Properties predicted by machine learning for known or invented materials (not first-principles results)

When CsK2Na11HfSb6 (Pna21) is calculated with ML-r²SCAN+rVV10, the me* is 1.21 m_e. When a-In0.52Al0.27Zr0.14Bi0.07O1.57 is calculated with ML-r²SCAN with HSE06's shift (remark: a learned potential made the glass; this method failed a lab check), the estimated Tauc bandgap Eg is 3.32 eV. When Rb2K3NpO6 (C2/m) is calculated with ML-r2SCAN meta-GGA, the εs is 9.7. We ran ML-HSE06+SOC on In0.5Ga0.5As0.0625Sb0.9375/InAs0.9375Sb0.0625 on In0.25Ga0.75As(001) (remark: this method failed a lab check) and found that its valence band discontinuity ΔEv (positive if higher in In0.5Ga0.5As0.0625Sb0.9375) is 0.78 eV. When amorphous Al62Ta38 oxide is calculated with ML-r2SCAN meta-GGA (remark: a learned potential made the glass), the formation energy is -3.04 eV atom⁻¹. When Ni substituting for Ga (Ni_Ga) in ordered Ga0.5Al0.5P (P-4m2) is calculated with ML-r²SCAN with HSE06 band edges (remark: further charges may be stable), the (0/+1) defect level above the top of the valence band is 0.23 eV. When ML HfS2 on a Mo (110) electrode is calculated with ML-r²SCAN+rVV10 with HSE06 band edges (remark: this method failed a lab check), the Ec − EF at the interface is 0.41 eV. When Zn3Cd3Au7 (I-4m2) is calculated with ML-r2SCAN meta-GGA, the estimated band-gap energy is 0.00 eV. We ran ML-r2SCAN meta-GGA on NaCoW2O8 (C2/m) and found that its ε_elec from r2SCAN is 4.54. When the interchange of one Fe atom and one Si atom in FeSi (P6/mmm) (charge: 0) is calculated with ML-r2SCAN meta-GGA, the formation energy of a pair of neighbouring anti-site defects is 2.72 eV. We ran ML-r²SCAN+rVV10 with HSE06 band edges on Cl substituting for S (Cl_S) in Ba16Sn7CS32 (P1) (remark: further charges may be stable) and found that its (0/+1) defect level above the top of the valence band is 1.82 eV. We ran ML-r2SCAN meta-GGA on a Sc2InCu2(111) slab (P4/mbm) and found that its work function Φ is 3.71 eV. We ran ML-r2SCAN meta-GGA on the (100) surface of Ni3CuN (Cmcm) and found that its work function Φ is 4.89 eV. When MoSiO5 (Immm) is calculated with ML-r2SCAN meta-GGA (remark: without LO-TO splitting), the highest-frequency Γ mode without LO–TO splitting is 1053 cm^-1. When MnCuC2O7 (P1) is calculated with ML-r²SCAN+U, the E_form is -1.46 eV atom⁻¹. We ran ML-r²SCAN+rVV10 on K2SrCdP2 (Pmc21) and found that its estimated band-gap energy is 0.86 eV. We ran ML-r²SCAN+U on ScSO4·H2O (C2/c) (remark: without LO-TO splitting) and found that its highest-frequency Γ mode without LO–TO splitting is 3600 cm^-1. When W on Ta's site in YTaO4 (P2/c) is calculated with ML-DD-RSH-CAM (remark: further charges may be stable), the (0/+1) defect level above the top of the valence band is 4.23 eV. We ran ML-r2SCAN meta-GGA on Cu(NH2)F (Pna21) and found that its εs is 6.42. When Lu2Cu4Ge4Se13 (F222) is calculated with ML-r2SCAN meta-GGA, the estimated band-gap energy is 0.84 eV. When Rb4CoAu3 (Pmm2) is calculated with ML-r2SCAN meta-GGA, the modulus of elasticity in shear is 8.2 GPa. When Ru2GaP (P4/mmm) is calculated with ML-r2SCAN meta-GGA, the bulk elastic modulus is 243 GPa. When MgAl2Se4 (P-3m1) is calculated with ML-r²SCAN+rVV10, the estimated band-gap energy is 1.61 eV. We ran ML-rev-vdW-DF2 on the (101) surface of Zr2Si2AsS (P4/nmm) and found that its surface energy γ is 1.47 J/m2.